Estimates only: a machine-learned model predicted what each named method would give, and no value below is a calculation or measurement. Some random noise has been added.

Property: segregation energy (energy change on moving the dopant from inside the semiconductor to its most stable interface site); system: the Zr interstitial located at the Si(110)/RuO2 boundary (remark: an idealized interface); ML-estimated r2SCAN value: about -3.7 eV.
In ML-estimated r2SCAN, the segregation energy per dopant atom associated with a single Fe interstitial at the interface that Si(001) forms with Gd (remark: an idealized interface) is -2.1 eV.
In the case of the Gd3Si5/Si(110) heterointerface hosting an interstitial Cr atom (remark: an idealized interface), the solute segregation energy (energy with the dopant at its preferred interface site less that with it in the semiconductor) from ML-estimated r2SCAN is -3.54 eV.
Here the interface segregation energy for a single Al atom replacing Si placed at the Zn (hcp)-on-Si(110) interface (remark: an idealized interface) is given by ML-estimated r2SCAN as about -1.37 eV.
Modelling interstitial Ru at the buried interface of PdGe (MnP type)-covered Si(111) (remark: an idealized interface) with ML-estimated r2SCAN, one finds that the best-site segregation energy is -1.81 eV.
The table lists the ML-estimated r2SCAN interface segregation energy for interstitial Mn where Mo3Ge meets Si(001) (remark: an idealized interface) as about -2.5 eV.
Density functional theory with ML-estimated r2SCAN puts the interface segregation energy (lowest-energy interface site minus semiconductor bulk site) for interstitial W at an interface site in the GdSi (FeB type)/Si(110) stack (remark: an idealized interface) at about -3.99 eV.
Next is one Ru atom in an interstitial position at the interface that Si(001) forms with CuSe2 (remark: an idealized interface), where ML-estimated r2SCAN puts the segregation energy per atom (most stable interface position minus a position inside the semiconductor) at -1.1 eV.
In the ML-estimated r2SCAN description of one Li atom in an interstitial position located at the Si(001)/amorphous Ta0.6Si0.4O2.3 boundary (remark: an idealized interface; a learned potential made the glass), the interfacial dopant segregation energy is -1.8 eV.
